A fitted model's guesses for known or invented materials

Compound; Functional; Specific interfacial energy [J/m2]
Zr₃Si₂ on top of Cd₂SeTe(110); ML-r²SCAN; 0.34
Pd₂Si on top of 4H-SiC(000-1); ML-r²SCAN; 1.83
PdCu3 on O-terminated diamond(110); ML-r²SCAN; 2.20
ScNiGa₂ on top of N-terminated diamond(001); ML-r²SCAN; 2.10
CuTe on top of InGaP₂(110); ML-r²SCAN; 0.42
La on In2AsP(001); ML-r²SCAN; -3.97
ScSb on AlN(10-10); ML-r²SCAN; 1.68
ZrZn on top of Ge(110); ML-r²SCAN; -0.19
NiZn on top of AlGaAs₂(001); ML-r²SCAN; 0.95
Mn₃GaC on top of InAlP₂(001); ML-r²SCAN; 1.71
TaNi₃ on top of diamond(110); ML-r²SCAN; 3.92
Er on top of c-BN(001); ML-r²SCAN; 0.73